# Values estimated by a neural network for materials that may not exist (not simulated directly)

[ML-r2SCAN] Nb12Rh3Si [Pmmm]: reflectance (550 nm) = 66.5 %
[ML-PBEsol] MnCu3Al4 [R-3m]: states at Fermi level = 0.307 per eV per atom
[ML-r2SCAN] hexagonal LiSc5In3 [P6_3/mcm, no. 193]: elastic constant (C12) = 40 GPa
[ML-r2SCAN] monoclinic Sr2La3Ga2 [C2/m, no. 12]: states at the Fermi level = 0.690 per eV per atom
[ML-r2SCAN] trigonal La3GdMoO9 [P31m, no. 157]: estimated least direct gap = 2.77 eV
[ML-r²SCAN+rVV10 and r²SCAN] trigonal WMo2Se2O4 [P3m1, no. 156]: hole polaron binding = 11.8 meV
[ML-r²SCAN+U and PBEsol+U] orthorhombic Y3CrSe6 [Pnnm, no. 58]: ionic permittivity = 11.0
[ML-r2SCAN] orthorhombic Ru6V5Sb [Immm, no. 71]: mean interband ε2 from 800 to 2500 nm = 40.9